Estimates, from a fitted model

Columns: ML-estimated mean atomic volume [Å³]; ML-estimated linear thermal expansion coefficient [10⁻⁶ K⁻¹]; ML-estimated energy of formation [eV atom⁻¹]
In$_{10}$S$_{23}$Sn$_{6}$W 23.2, 14, -0.61
GaBiBr6 33.5, 27, -0.9
ClCuO$_{2}$ (P2$_{1}$/c, No. 14) 15.90, 22, -0.48
HfNb$_{3}$S$_{6}$ 18.65, 10, -1.4
Al$_{4}$Na$_{2}$O$_{7}$ 11.76, 10, -3.1
Ag$_{2}$H$_{12}$O$_{14}$S$_{2}$Zn 9.76, 21, -1.1
C$_{2}$F$_{10}$MnSi 14.63, 21, -2.5
CClKMnO$_{3}$ 16.15, 19, -1.9
Ta3Ti7 17.66, 8, -0.01
In$_{5}$NaO$_{12}$Ti$_{2}$ 12.17, 10, -2.3
Li$_{3}$MoNb$_{3}$Rb$_{6}$Se$_{14}$ 29.7, 27, -1.1
RbCo6H5Cl2O6 12.45, 18, -1.2
CaCeGaO$_{4}$ 13.82, 10, -3.2
LiH$_{9}$Rh$_{2}$C$_{5}$O$_{12}$ 10.57, 24, -1.1
Ag$_{3}$Si$_{7}$Sn (P2$_{1}$/m, No. 11) 19.24, 10, 0.04
KVCa0.01Cd0.99O4 15.55, 14, -2.2
Lu$_{1.94}$Re$_{0.06}$CCl$_{2}$ 20.7, 14, -1.8
BiF$_{5}$N$_{6}$S$_{8}$ 18.21, 27, -0.26
As$_{3}$CuSn$_{2}$ 25.3, 8.0, -0.08
I$_{6}$O$_{18}$SrZr 15.73, 24, -1.0
HO$_{3}$TeTl 16.18, 24, -1.0
Ho1 La1 O5 Si1 13.62, 6.7, -3.7
WCl$_{4}$ (tungsten(IV) chloride) 24.2, 22, -0.9
NaO$_{13}$P$_{3}$Re$_{2}$ 12.96, 11, -2.1